Surrogate-model predictions

surrogate HSE06 predicts that one I atom in place of a host O atom in the first coordination shell of N occupying one O site in α-Al2O3 (remark: shallow levels aren't counted) has a transition level above valence band (0/-2) of 7.7 eV.

ML-estimated HSE06 gives K on Mo's site next to interstitial Be in 2H-MoS2 [P63/mmc] (remark: shallow levels aren't counted) a transition level above valence band (+1/0) of 0.07 eV.

surrogate HSE06 predicts that the Sr-on-Hf substitution as a nearest neighbour of the Al_Hf substitutional defect in polar orthorhombic HfO2 (remark: shallow levels aren't counted) has a ε(0/-1) referenced to the valence band edge of 0.97 eV.

ML-HSE06 predicts that the Ca_Ga-Cl_i complex in monoclinic Ga2O3 (remark: shallow levels aren't counted) has a E(+1/0) − E_VBM of 0.57 eV.

ML-estimated HSE06 predicts that a nearest-neighbor pair of substitutional yttrium on the indium sublattice and gallium in place of one oxygen atom in bixbyite In2O3 (remark: shallow levels aren't counted) has a +5/+3 ionization level above the VBM of 1.32 eV.

ML-estimated HSE06 predicts that the first-neighbour pair formed by P at a site normally held by Hf and the La_Zr substitutional defect in HfZrO4 [Pc] (an ordered alloy) (remark: shallow levels aren't counted) has a transition level above valence band (0/-2) of 4.47 eV.

ML-predicted HSE06 gives tantalum in place of one gallium atom paired with a Ga_i interstitial in zinc-blende GaAs [F-43m] (remark: shallow levels aren't counted) a thermodynamic +1/0 level above the valence band of 1.35 eV.

estimated HSE06 predicts that In substituting for Si beside Be on the Si site in 3C-SiC (remark: shallow levels aren't counted) has a transition level for 0/-1 relative to the VBM of 0.51 eV.

ML-predicted HSE06 predicts that Ag substituting for Si next to a F atom at an interstitial site in α-quartz SiO2 [P3221] (remark: shallow levels aren't counted) has a transition level above valence band (-2/-3) of 4.43 eV.

surrogate HSE06 predicts that a P atom occupying an O site next to Ta on the Ti site in rutile TiO2 (remark: shallow levels aren't counted) has a ε(+6/0) above the valence band maximum of 2.04 eV.

surrogate HSE06 gives the nearest-neighbour pair of substitutional Li on the Y site and one Sn atom in place of a host Y atom in cubic Y2O3 (remark: shallow levels aren't counted) an energy of the 0/-1 transition above the valence band top of 1.2 eV.

ML-predicted HSE06 predicts that an interstitial N atom adjacent to the Cd-on-Ga substitution in wurtzite GaN [P63mc] (remark: shallow levels aren't counted) has a thermodynamic +1/0 level above the valence band of 0.96 eV.

ML-predicted HSE06 gives a single O vacancy and S at a site normally held by O side by side in antiferrodistortive SrTiO3 (remark: shallow levels aren't counted) a location of ε(+4/+2) above the valence band edge of 1.52 eV.